{"formula": "BiSc4N3", "sg": "P63/mmc", "xc": "ML-r2SCAN", "unscreened plasma frequency [eV]": 4.47}
{"formula": "AlBiTeO6", "sg": "No. 33", "case": "neutral bismuth vacancy defect, Bi-rich conditions", "xc": "ML-r2SCAN", "formation energy [eV]": 7.94}
{"formula": "Ba3GePd3Pt5", "sg": "No. 44", "xc": "ML-r2SCAN", "unscreened plasma frequency [eV]": 2.68}
{"formula": "CuAl3Pt12", "sg": "No. 123", "xc": "ML-r2SCAN", "estimated bandgap energy [eV]": 0.00}
{"formula": "TiSrN2 (01-12)", "sg": "No. 166", "case": "from the bulk band edges", "xc": "ML-HSE06", "ionization potential (IP) [eV]": 2.96}
{"formula": "SnSe3 (2L)", "xc": "ML-r2SCAN+rVV10", "remark": "this method failed a lab check", "work of separation [J/m²]": 0.295}
{"formula": "TaN/In2AsP(001) metal-semiconductor junction", "xc": "ML-r2SCAN", "areal energy density of the interface [J/m²]": -0.43}
{"formula": "AlLi3F6", "sg": "No. 146", "xc": "ML-HSE06", "low-frequency dielectric constant": 7.3}
{"formula": "Pb(110)/1L GeS", "xc": "ML-r2SCAN+rVV10", "unrelaxed work of separation W_sep [J/m²]": 0.48}
{"formula": "In7PCl12", "sg": "No. 148", "xc": "ML-r2SCAN+rVV10", "estimated bandgap energy [eV]": 1.94}
{"formula": "crystalline BaN on amorphous SiO2", "xc": "ML-r2SCAN", "remark": "a learned potential made the glass; this method failed a lab check", "effective gate work function φm,eff [eV]": 2.91}
{"formula": "Cd2Li14O9", "sg": "No. 147", "case": "native lithium interstitial, in the growth regime where the defect forms most readily", "xc": "ML-r2SCAN with HSE06 band edges", "remark": "further charges may be stable", "formation energy ΔEf with the Fermi level at the center of the bandgap [eV]": 0.65}
{"formula": "Al12SrO19", "sg": "No. 186", "xc": "ML-r2SCAN", "electronic contribution to the dielectric constant": 3.10}
{"formula": "Pd5In3", "sg": "I4/mcm", "case": "(301) surface", "xc": "ML-r2SCAN", "workfunction [eV]": 4.54}
{"formula": "amorphous Hf–Al–Ba–O (22 at.% Hf, 9.2 at.% Al, 5.5 at.% Ba and 63.3 at.% O)", "xc": "ML-r2SCAN+rVV10", "remark": "a learned potential made the glass", "energy of formation from the elements [eV atom⁻¹]": -3.57}
{"formula": "CuLaBaS3", "sg": "No. 62", "case": "neutral sulfur vacancy defect, S-rich conditions", "xc": "ML-r2SCAN", "formation energy [eV]": 4.08}